Estimates, from a fitted model

Columns: ML-estimated band gap [eV]; ML-estimated high-frequency dielectric constant; ML-estimated bulk modulus [GPa]
BiZnP0.8As0.2O: 0.9 11.7 59
Ba0.99Ca0.01CuSF: 3.2 4.73 65
SnPtSe4 (tin platinum selenide): 1.0 14.1 41.7
Si0.75Ge0.25O2: 7.3 2.47 44.6
CaW0.1Mo0.9O4 (calcium tungsten molybdenum oxide): 4.4 3.79 81
Zn1.9Mg0.1MoSeO7: 4.3 3.37 41.0
TmAgS2 (thulium silver sulfide): 2.5 6.3 65
ZrK5P3 (zirconium potassium phosphide): 1.5 5.3 22.2
Mg2Sn0.7Si0.3 (magnesium tin silicide): 0.46 15.3 45.6
Mg0.2Ca0.8O (magnesium calcium oxide): 6.6 3.36 120
Cd3SeTe2: 1.4 6.9 45.8
K2.75Rb0.25PrAs2S8: 2.3 4.35 18.7
RbNi2V0.6Nb2.4O10: 2.2 4.22 96
Fe2Bi3S7I: 0.76 10.7 37.1
Ba1.5Zn0.5SnGeSe5: 1.9 6.6 31.2
tetragonal Sr2CdMoO6 (strontium cadmium molybdenum oxide) (#87): 2.7 4.57 126